Estimated by a model fitted to DFT

According to ML-r2SCAN, Pt on interstitial sites with charge 0 in zinc-blende ZnS has a rate-limiting migration barrier of 0.73 eV.
At the ML-estimated r2SCAN level, vacancy-mediated Sr diffusion in NiSi2 (Fm-3m) (fluorite-type, on Si's site, paired with a vacancy of Si) shows a migration barrier of 2.05 eV.
According to ML-r2SCAN, interstitial Mo atoms in the 0 charge state in SnO (P4/nmm) (tetragonal) has a migration barrier of 1.06 eV.
At the ML-predicted HSE06 level, the +2 state of the Sn interstitial in YF3 (Pnma) (orthorhombic) shows a long-range migration barrier of 1.43 eV.
According to ML-estimated r2SCAN, Se_Te bound to a nearest-neighbour Te vacancy, q = 0 in CdTe (F-43m) (zinc-blende) has a migration barrier of 1.61 eV.
At the surrogate HSE06 level, vacancy-mediated gallium diffusion in GeO2 (P42/mnm) (rutile, on O's site, paired with a vacancy of O, charge +1) shows a migration barrier of 3.05 eV.
At the surrogate r2SCAN level, P migration by the vacancy mechanism in Ge (Fd-3m) (diamond-cubic, on Ge's site, paired with a vacancy of Ge, charge +1) shows a migration barrier of 1.5 eV.
According to surrogate r2SCAN, mobile interstitial Se, q = +2 in GaP (F-43m) (zinc-blende) has a migration enthalpy of 1.31 eV.
According to ML-predicted HSE06, Ag on Zn moving with a neighbouring V_Zn carrying total charge -1 in ZnTe (F-43m) (zinc-blende) has a migration enthalpy of 1.42 eV.
According to surrogate r2SCAN, migration of interstitial Sb in TiO2 (P42/mnm) (rutile, charge +3) has a migration barrier of 1.53 eV.
At the surrogate HSE06 level, interstitial Si diffusion in CaF2 (Fm-3m) (fluorite-type, charge 0) shows a migration energy of 0.87 eV.
According to ML-estimated HSE06, Ta interstitial carrying total charge +5 in zinc-blende GaAs has a migration enthalpy of 2.5 eV.